Properties predicted by machine learning for possibly hypothetical materials:

| compound | space group | functional | electronic permittivity |
|---|---|---|---|
| Tl3BiO3 | P2_13 | ML-HSE06 | 6.74 |